formula	symmetry	system	functional	remark	result
amorphous Bi68C26N6 at 2.448 g/cm³	-	-	ML-r²SCAN	a learned potential made the glass	static relative permittivity 25.0
Ca15Hf12As5N8	Cmcm	-	ML-r2SCAN+rVV10	-	estimated E_gap 0.00 eV
NaAlSe2	I4/mcm, no. 140	Se-site vacancy (V_{Se})	ML-r2SCAN+rVV10 with HSE06 band edges	further charges may be stable	(-1/0) level relative to the valence band maximum 3.09 eV
PaV2O6	P-31m	-	ML-r2SCAN+U	-	electron effective mass m* 4.0 mₑ
SrBi2O6	P-31m, no. 162	-	ML-r2SCAN, quasi-harmonic to first order	-	direction-averaged linear expansion coefficient αL(300 K) computed with the r2SCAN functional 6.9 ×10⁻⁶ K⁻¹
TiSeS	P1, no. 1	-	ML-r2SCAN+rVV10	-	plasma energy 0.60 eV
La2ScAsS6	P21/c, no. 14	-	ML-r2SCAN and PBEsol+U	-	total (electronic + ionic) dielectric constant 30.0
Ta2C contact to Ge(110)	-	-	ML-r²SCAN	-	γ_int 1.29 J/m^2
Sc0.7Zr0.3O1.65/4H-SiC	-	-	ML-r2SCAN with hybrid band edges	a learned potential made the glass; this method failed a lab check	electron tunneling barrier 0.48 eV
LaGa2(0001) grown on Gd3BiO3(100)	-	-	ML-r2SCAN+rVV10	this method failed a lab check	work of separation 1.66 J/m^2
TaTi7Si2Ge(10-1) surface	P21/m, no. 11	-	ML-RPBE	-	energy of adsorption of OH (GGA-RPBE) -2.14 eV
In0.8125Al0.1875As0.625Sb0.375/In0.4375Al0.25Ga0.3125P0.4375Sb0.5625 heterojunction, strained to In0.125Al0.875Sb (001)	-	-	ML-HSE06 + spin-orbit coupling	this method failed a lab check	band offset CBM(second layer) − CBM(first layer) 0.42 eV
Si0.5Ge0.5/In0.25Ga0.75As on InAs(001)	-	-	ML-HSE06 + spin-orbit coupling	this method failed a lab check	band offset VBM(first layer) − VBM(second layer) 0.25 eV
Sr8Th4Co3Ni3O22	R3, no. 146	-	ML-r2SCAN+U	-	bulk elastic modulus 116 GPa
TiSb2(112) grown on NbIr3(100)	-	-	ML-r2SCAN+rVV10	this method failed a lab check	work of separation 3.81 J/m^2
amorphous In37Ga34Hf29 oxide	-	-	ML-r²SCAN	a learned potential made the glass	static relative permittivity 15.5
amorphous As45In26Ga15Mg14 oxide	-	-	ML-r2SCAN+rVV10	a learned potential made the glass	Young's modulus (Y) 84 GPa
NaNbO3/SrTiO3 heterojunction, strained to KNbO3 (001)	-	-	an ML model of a dielectric-dependent hybrid + spin-orbit coupling	this method failed a lab check	band offset VBM(first layer) − VBM(second layer) -0.18 eV
CsNb2AsSe3S2(120) surface	P2221, no. 17	-	ML-r2SCAN+rVV10	-	ionization potential (IP) 4.30 eV
Nb5B6(010) grown on Rb2Se3(110)	-	-	ML-r2SCAN+rVV10	this method failed a lab check	work of separation 2.47 J/m^2
amorphous Sc65Te20Zr15 oxide	-	-	ML-r2SCAN+rVV10	a learned potential made the glass	formation energy -3.15 eV per atom
Fe4MoPt3	Im-3m, no. 229	-	ML-r²SCAN	-	estimated E_gap 0.00 eV
C10H21NO7	P21	-	ML-GGA-PBEsol	-	total (electronic + ionic) dielectric constant 4.34
crystalline Mo3HfN4 on amorphous ZrO2 with 2 O/nm² between them	-	-	ML-r²SCAN	a learned potential made the glass; this method failed a lab check	effective work function 4.18 eV
Sc2SiTe11Se	P21/c, no. 14	-	ML-r2SCAN+rVV10	-	effective mass of a hole (m*h) 0.80 mₑ
Si2H4CuN8O2(100) surface	P-1, no. 2	from the bulk band edges	ML-HSE06	-	ionization potential (IP) 7.78 eV
Ca3AlP3	Pnma	S on P's site	ML-HSE06	further charges may be stable	(0/+1) level relative to the valence band maximum 1.53 eV
Cs2Na4Sr2S5	Fmm2, no. 42	-	ML-r2SCAN+rVV10	-	G 18.0 GPa
monolayer WSi2N4 on NbSe2	-	-	ML-r2SCAN+rVV10 with HSE06 band edges	this method failed a lab check	φBn 2.36 eV
melt-quenched amorphous silicon aluminum strontium oxide (Al/(Si+Al+Sr) = 0.19, Sr/(Si+Al+Sr) = 0.12)	-	-	ML-r²SCAN	a learned potential made the glass	static relative permittivity 5.56
HfSi2 contact to 4H-SiC(000-1)	-	-	ML-r²SCAN	-	γ_int 1.71 J/m^2
manganese in aluminum at 500 K	-	-	ML-r²SCAN	-	free energy of grain boundary segregation -0.10 eV